Surrogate-model predictions

Lutetium hopping between interstitial positions in ordered crystalline ZnGaInO$_4$ (q=+3) was studied in surrogate r2SCAN, where its migration barrier equals 1.47 eV.
Within ML-estimated HSE06, a pair made of a selenium-on-arsenic substitution and interstitial copper (Se$_{\mathrm{As}}$–Cu$_{\mathrm{i}}$) in GaAs is found to have a binding energy of the complex for Fermi level in the middle of the gap (positive means attraction) of -0.3 eV.
Within ML-estimated HSE06, W on In's site next to interstitial Cu in bixbyite In2O3 [Ia-3] (remark: shallow levels aren't counted) is found to have a (2+/3+) level relative to the valence band maximum of 2.33 eV.
Within estimated HSE06, a pair made of a nitrogen-on-oxygen substitution and a hafnium vacancy defect (N$_{\mathrm{O}}$–Vac$_{\mathrm{Hf}}$) in ferroelectric orthorhombic HfO$_2$ (remark: shallow levels aren't counted) is found to have a (-/0) level relative to the valence band maximum of 2.5 eV.
A pair made of a sodium-on-gallium substitution and a tellurium-on-nitrogen substitution (Na$_{\mathrm{Ga}}$–Te$_{\mathrm{N}}$) in GaN was studied in estimated HSE06, where its binding energy of the complex for Fermi level at the valence band maximum (positive means attraction) equals 3.32 eV.
Within ML-HSE06, Se on O's site next to Se on O's site in alpha-quartz SiO2 [P3221] (remark: shallow levels aren't counted) is found to have a (+/2+) level's depth below the conduction band minimum of 6.2 eV.
A pair made of an antimony-on-silicon substitution and interstitial manganese (Sb$_{\mathrm{Si}}$–Mn$_{\mathrm{i}}$) in beta-Si$_3$N$_4$ was studied in surrogate HSE06 (remark: shallow levels aren't counted), where its (2-/-) level relative to the valence band maximum equals 4.76 eV.
Within ML-HSE06, a vacancy of Ca next to interstitial Ni in CaF2 [Fm-3m] is found to have a binding energy of the complex for Vac$_{\mathrm{Ca}}$[2-] + Ni$_{\mathrm{i}}$[0] ⇌ (Vac$_{\mathrm{Ca}}$–Ni$_{\mathrm{i}}$)[2-] (positive means attraction) of 0.8 eV.
A pair made of an aluminum-on-zirconium substitution and an indium-on-zirconium substitution (Al$_{\mathrm{Zr}}$–In$_{\mathrm{Zr}}$) in ZrHfO$_4$ [Pc] (chemically ordered alloy) was studied in ML-predicted HSE06, where its binding energy of the complex for neutral defects (positive means attraction) equals 1.26 eV.
Within ML-estimated r2SCAN, migration of the Ti$_{\mathrm{Si}}$–Vac$_{\mathrm{Si}}$ pair in 3C-SiC (q=+1) is found to have a migration barrier of 5.66 eV.
A pair made of a tellurium-on-oxygen substitution and interstitial copper (Te$_{\mathrm{O}}$–Cu$_{\mathrm{i}}$) in anatase (TiO$_2$) was studied in surrogate HSE06 (remark: shallow levels aren't counted), where its (2+/3+) level relative to the valence band maximum equals 1.82 eV.
Within ML-r2SCAN, migration of the N$_{\mathrm{P}}$–Vac$_{\mathrm{P}}$ pair in GaP (q=-1) is found to have a migration barrier of 2.63 eV.